Crystal; Symmetry; System; Functional; Specific surface energy [J m-2]
Mg14GaSiAu2(0001) surface; P-3m1, trigonal; -; ML-r²SCAN; 0.68
PdV2C(10-12) surface; P63/mmc, hexagonal; -; ML-r²SCAN; 2.37
VFe2Ir; F-43m; (331) surface; ML-PBEsol; 2.95
Sc3SnSb; Pm-3m; (211) surface; ML-PBEsol; 1.08